compound; method; remark; ε(0)
melt-quenched amorphous Se86Sb10B4; ML-r²SCAN; a learned potential made the glass; 11
melt-quenched amorphous HfO2–MgO–SiO2 (56 mol% HfO2, 30 mol% MgO, 14 mol% SiO2); ML-r²SCAN; a learned potential made the glass; 14
melt-quenched amorphous SnO2–In2O3–HfO2–PbO (55 mol% SnO2, 17 mol% In2O3, 17.5 mol% HfO2, 10.5 mol% PbO); ML-r²SCAN; a learned potential made the glass; 17
melt-quenched amorphous Se42Li23S23Si12; ML-r²SCAN; a learned potential made the glass; 9